About these data: all values are estimated by a machine-learned model of the named method and are neither calculated nor measured. Some random noise has been added.

Density functional theory with estimated r2SCAN+rVV10 puts the relaxed interfacial work of separation for La(111) bonded to Ti-ended TiB2(0001) (aluminium diboride structure) with 4.2e14 atoms/cm² of Zr in between (remark: this method has passed no lab check, and failed one on pairs that react) at about 2.4 J/m².
Evaluating the separation energy per unit area (after relaxation, impurity kept on the side that minimizes the energy) for Pt(111) on CeO2(111) (fluorite structure) with a sheet density of 1.0e15 S atoms per cm² trapped beneath the film (remark: not checked against measurements) with estimated r2SCAN gives 0.2 J/m².
Based on estimated r2SCAN+rVV10, the relaxed work of separation for Au(001) in contact with IrSi(011) (MnP structure) across an interface containing F at a dose of 1.4e15 cm^-2 (remark: this method has passed no lab check, and failed one on pairs that react) is estimated at about 0.3 J/m2.
When Ag(111) on CoSi2(111) (fluorite structure) with Si at 5.9 atoms per nm² between them (remark: not checked against measurements) is treated with estimated r2SCAN, the impurity-modified work of separation is 1.9 J/m2.
The relaxed adhesion energy (work per area to split the interface, minimized over which surface keeps the impurity) that estimated r2SCAN+rVV10 assigns to Mo(110) on tetragonal zirconia-type ZrO2(001) with an amount of B equivalent to 0.38 ML where the two meet (remark: this method failed a lab check: a work of adhesion's change between two substrates) is 2.02 J/m2.
Next is an interface holding H at 12.0 atoms per nm² between In(101) and Al-ended LiAlO2(101) (γ-LiAlO2 structure) (remark: this method failed a lab check: a work of adhesion's change between two substrates), where estimated r2SCAN+rVV10 puts the work of separation (relaxed separated slabs minus the joined interface, per unit area, with the impurity on its preferred side) at about 0.44 J/m2.
In the case of the Ag(111)/MoSi2(001) (molybdenum disilicide structure) junction incorporating O at 1/2 monolayer coverage (remark: not checked against measurements), the relaxed adhesion energy (work per area to split the interface, minimized over which surface keeps the impurity) from estimated r2SCAN is 0.2 J/m².
Note on a layer of Au(111) on a substrate of Mo-ended A15-type Mo3Si(001) with O at 0.80 monolayer coverage sandwiched between them (remark: this method has passed no lab check, and failed one on pairs that react): relaxed film-substrate work of separation with estimated r2SCAN+rVV10 is 0.66 J/m².
For In(101) on Ta-ended TaN(0001) (tungsten carbide structure) with 1.14 ML of H trapped beneath the film (remark: this method has passed no lab check, and failed one on pairs that react), the relaxed separation energy per unit area at the estimated r2SCAN+rVV10 level of theory is 1.20 J/m2.
Estimated r2SCAN+rVV10 work of separation after relaxation for Co(0001) on lithiophosphate-type Li3PO4(110) with O at a dose of 6.5e14 cm^-2 between them (remark: this method failed a lab check: a work of adhesion's change between two substrates): 0.59 J/m².
Using estimated r2SCAN+rVV10, we find that the relaxed adhesion energy (work per area to split the interface, minimized over which surface keeps the impurity) for Ag(001) in contact with ZrN(001) (rock salt structure) across an interface containing H at an areal density of 6.7 nm^-2 (remark: this method has passed no lab check, and failed one on pairs that react) is 1.6 J/m².
Turning to a layer of Ti(0001) on a substrate of FeB-type TiB(210) with Cl at 1/3 monolayer coverage sandwiched between them (remark: this method has passed no lab check, and failed one on pairs that react), the estimated r2SCAN+rVV10 work of adhesion (energy per area to part the interface into relaxed surfaces, leaving the impurity where the energy is lower) amounts to about 2.1 J/m².
Entry for Ru(0001) on baddeleyite-type HfO2(-111) with a sheet density of 4.6e14 N atoms per cm² trapped beneath the film (remark: this method failed a lab check: a work of adhesion's change between two substrates): estimated r2SCAN+rVV10 relaxed separation work = about 1.24 J/m2.
